Machine-learning estimates, not calculations

## orthorhombic AgCuS(001)/fluorite-type HgF2(111) interface
ML-predicted r²SCAN+rVV10 results
work of separation: 1.3 J/m²

## F-43m BeS(110) on I4/mmm BaO2(001)
ML-predicted r²SCAN+rVV10 results
work of separation: 0.4 J/m²

## rhombohedral Ba3As2O8(0001)/palmierite-type Ba3P2O8(0001) interface
ML-predicted r²SCAN+rVV10 results
work of separation: 1.3 J/m²

## hexagonal LaGa2(0001)/bcc Cr(111) interface
ML-predicted r²SCAN+rVV10 results
work of separation: 4.1 J/m²